- In2AsP(001) covered by Y5Sn3: ML-DFT-r2SCAN interfacial energy -1.20 J/m^2
- W(110)/SnO(001): ML-r2SCAN+rVV10 (remark: this method failed a lab check) W_sep 1.85 J/m^2
- Ca6OC2H3 (C2/m, No. 12): ML-DFT-r2SCAN shear modulus G 27.2 GPa
- Hf3N12Ti3W2 (Pbca, No. 61), missing nitrogen atom: ML-DFT-HSE06 (remark: further charges may be stable) (0/+) CTL above the VBM 1.85 eV
- BaN8OSi6 (Imm2, No. 44), substitutional carbon impurity at the nitrogen site: ML-DD-RSH-CAM (remark: further charges may be stable) (-/0) CTL above the VBM 2.44 eV
- amorphous Fe69P18Co13: ML-DFT-r2SCAN (remark: a learned potential made the glass; the modulus is about 15% above a fully relaxed glass's) E-modulus 150 GPa
- Sr5Ge3 on BP(001): ML-DFT-r2SCAN interfacial energy 0.14 J/m^2
- (P,Ce)O_x-inserted amorphous SiO2/HfO2 (inserted cations: 75% P, 25% Ce): ML-DFT-r2SCAN (remark: a learned potential made the glass; this method failed a lab check; the HfO2 is largely crystalline) ΔV_T -0.635 V
- Li2ZnGa7Co (Fdd2): ML-DFT-r2SCAN formation enthalpy -0.14 eV per atom
- BiLa3O (Pm-3m, No. 221): ML-DFT-r2SCAN (remark: without LO-TO splitting) highest optical phonon frequency at Γ 277 cm⁻¹
- Nb3Pd2(103) surface (I4/mmm, No. 139): ML-DFT-r2SCAN E_surf 2.25 J/m^2
- amorphous C58B26N16 at 1.779 g/cm³: ML-r2SCAN+rVV10 (remark: a learned potential made the glass) E-modulus 161 GPa
- C6H5K2NaO7 (P-1, No. 2), substitutional fluorine impurity at the oxygen site: ML-DFT-HSE06 (remark: further charges may be stable) (0/+) CTL above the VBM 3.17 eV
- Fe3Pt4TiV(24-1) surface (C2/c, No. 15): ML-DFT-r2SCAN vacuum work function 4.71 eV
- As4Ge2V3 (C222, No. 21): ML-DFT-r2SCAN compression modulus 121 GPa
- CsO12P3Sn2 (R-3c, No. 167): ML-DFT-r2SCAN effective mass of a hole (m*_h) 3.7 mₑ
- C4Ca3Cd3Pd18Pt3 (P-4m2, No. 115): ML-DFT-r2SCAN formation enthalpy -0.33 eV per atom
- ZrTi on top of HfO2: ML-DFT-r2SCAN (remark: a learned potential made the glass; this method failed a lab check) effective work function of the metal on the dielectric 3.56 eV
- ScSi2O6 (C2/m): ML-DFT-r2SCAN average electron effective mass 9.8 mₑ
- Cu3In4PS6 (R3): ML-DFT-r2SCAN predicted band gap E_g 0.45 eV
- LaMoOV2 (P21/c, No. 14): ML-DFT-r2SCAN shear modulus G 53 GPa
- CdCaO2 (P3m1): ML-DFT-r2SCAN ε(0) 9.9
- Fm-3m LaH2(110) on R-3m ScAlCO(01-12): ML-r2SCAN+rVV10 with HSE06 band edges (remark: this method failed a lab check) n-type Schottky barrier height 0.25 eV
- LaAlO3(01-12) (R-3c)/Y3TaO7(010) (C2221) heterojunction: ML-r2SCAN+rVV10 with HSE06 band edges ΔE_v (LaAlO3 relative to Y3TaO7) 0.35 eV
- Li3VTe4 (P42/ncm), (113) surface: ML-r2SCAN+rVV10 E_vac − E_VBM 5.00 eV
- InIrO12Pb4Ta2 (P1, No. 1): ML-DFT-r2SCAN high-frequency dielectric constant ε_∞ (r2SCAN) 7.08
- LiTiIn2Te2S2 (Imma): ML-r2SCAN+rVV10 formation enthalpy -0.87 eV per atom
- Mn (I-43m, No. 217), Cu at infinite dilution: ML-DFT-r2SCAN impurity solution energy relative to its pure element -0.11 eV
- crystalline Nb3Ta on top of Al2O3, with 7 O/nm² at the interface: ML-DFT-r2SCAN (remark: a learned potential made the glass; this method failed a lab check) effective work function of the metal on the dielectric 4.29 eV
- LuO5SiY (P-1, No. 2): ML-r2SCAN+rVV10 (remark: without LO-TO splitting) highest optical phonon frequency at Γ 965 cm⁻¹
- AcBLi2S4(102) surface (I-42m, No. 121): ML-DFT-r2SCAN E_vac − E_VBM 5.41 eV
- Mg4SeTe3 (P-43m, No. 215), magnesium hopping between interstitial positions, ion charge: 2, path: the easiest: ML-r2SCAN+rVV10 on a learned potential's paths barrier height for migration 0.75 eV